At the ML-r2SCAN level, Fe68Nb26Si6 metallic glass (remark: a learned potential made the glass) shows a mean coordination of 12.6.

According to ML-r²SCAN+U, Sr2NiTeO6 (space group C2/m) has an inverse volume compressibility of 140 GPa.

According to ML-r2SCAN, MgPt12Y3 (space group P4/mmm, no. 123) has a hyperbolic bandwidth of 0.000 eV.

At the ML-r²SCAN+U level, GdMgMn2O4 (space group P-3m1, no. 164) shows a maximum on-site magnetic moment of 6.7 μB.

According to ML-r2SCAN, Pd3Sr2Ta2 (space group C2/m, no. 12) has a C11 of 106 GPa.

According to ML-r2SCAN, SrCaYSbO6 (space group Pc) has a highest piezoelectric d constant for shear deformation of 3.9 pC/N.

According to ML-r2SCAN, FGaLaPtRh (space group P4/nmm, no. 129) has a reflectivity at the dip of 42.7 %.

At the ML-r²SCAN+rVV10 level, C11H12FBrN4O3 (space group P1) shows an estimated SOC-corrected minimum direct gap of 3.20 eV.